Estimated by a model fitted to DFT

At the surrogate r2SCAN+rVV10 level, a film of Ag3PO4(100) (P-43n) on InP(100) (F-43m) shows a work of separation per unit area of 1.44 J m-2. According to surrogate r2SCAN+rVV10, Pm-3n V3Sb(111) on Fm-3m Rb2PtCl6(111) (remark: this method failed a lab check: work of separation) has a work of separation per unit area of 1.72 J m-2. At the surrogate r2SCAN+rVV10 level, a film of CoGe2(110) (Cmce) on NbRu(110) (P4/mmm) shows a work of separation per unit area of 4.07 J m-2. At the surrogate r2SCAN+rVV10 level, a film of Cu3Sn(001) (Pmmn) on Os(0001) (P6_3/mmc) shows a work of separation per unit area of 3.46 J m-2. At the surrogate r2SCAN+rVV10 level, a film of Hf3Si2(110) (P4/mbm) on CuAl2(211) (I4/mcm) shows a work of separation per unit area of 3.69 J m-2. According to surrogate r2SCAN+rVV10, a film of TaN(100) (Fm-3m) on LaSb(100) (Fm-3m) has a work of separation per unit area of 1.31 J m-2. At the surrogate r2SCAN+rVV10 level, a film of ScNbO4(010) (P2/c) on Ba2ZrS4(001) (I4/mmm) shows a work of separation per unit area of 1.17 J m-2. According to surrogate r2SCAN+rVV10, a film of Ti2N(110) (P4_2/mnm) on TiAl(110) (P4/mmm) has a work of separation per unit area of 3.2 J m-2. According to surrogate r2SCAN+rVV10, a film of AlTi4N3(0001) (P6_3/mmc) on NiB(110) (Cmcm) has a work of separation per unit area of 4.94 J m-2. According to surrogate r2SCAN+rVV10, a film of Ti2AlC(0001) (P6_3/mmc) on Sr2B2O5(100) (P2_1/c) (remark: this method failed a lab check: work of separation) has a work of separation per unit area of 1.12 J m-2. At the surrogate r2SCAN+rVV10 level, a film of La(0001) (P6_3/mmc) on YCu5(0001) (P6/mmm) shows a work of separation per unit area of 2.56 J m-2. According to surrogate r2SCAN+rVV10, a film of Y4C5(100) (Pbam) on ZrO2(111) (Fm-3m) (remark: this method failed a lab check: work of separation) has a work of separation per unit area of 1.52 J m-2.